# Properties predicted by machine learning for real and hypothetical materials (not first-principles results)

At the ML-r2SCAN level, the lithium zinc cadmium fluoride Li8Zn7CdF24 [No. 156] shows a highest phonon frequency of 574 cm-1. At the ML-r2SCAN level, the copper nitride CuN2 [No. 58] shows a highest phonon frequency of 1595 cm-1. At the ML-r²SCAN+rVV10 level, RbHoS2 [R-3m] shows a highest phonon frequency of 301 cm-1. At the ML-r2SCAN level, the mercury palladium arsenide HgPdAs [No. 189] shows a highest phonon frequency of 204 cm-1. At the ML-r2SCAN level, the Nb-Co-Ga compound Nb4CoGa [No. 6] shows a highest phonon frequency of 288 cm-1. According to ML-r²SCAN+U, In2VO5 [Pna21] has a highest phonon frequency of 789 cm-1. At the ML-r2SCAN level, V4NiGa [Cmmm] shows a highest phonon frequency of 330 cm-1. According to ML-r2SCAN, wurtz-kesterite Li2CoSnS4 has a highest phonon frequency of 414 cm-1. According to ML-r²SCAN+rVV10, Al2ZnSi2NiSb6 [No. 2] has a highest phonon frequency of 387 cm-1. At the ML-r2SCAN level, Pr(HCO2)3 [R3m] shows a highest phonon frequency of 3130 cm-1. According to ML-r2SCAN, K4Lu2Te3O2 [No. 225] has a highest phonon frequency of 547 cm-1. According to ML-r²SCAN+rVV10, the calcium hafnium selenide Ca6HfSe8 [No. 225] has a highest phonon frequency of 267 cm-1. At the ML-r2SCAN level, the strontium beryllium zinc nitride Sr5Be2Zn2N6 [No. 58] shows a highest phonon frequency of 1037 cm-1. According to ML-r²SCAN+U+rVV10, the rubidium manganese bromide Rb3MnBr5 [No. 140] has a highest phonon frequency of 253 cm-1. At the ML-r2SCAN level, the Co-Ga compound Co2Ga5 [No. 194] shows a highest phonon frequency of 315 cm-1. According to ML-r2SCAN, Rb3Ga2Br9 [P63/mmc] has a highest phonon frequency of 269 cm-1.